{"formula": "CrMnRhGe", "sg": "F4̄3m, No. 216", "xc": "ML-r2SCAN", "mass density [g/cm^3]": 8.56}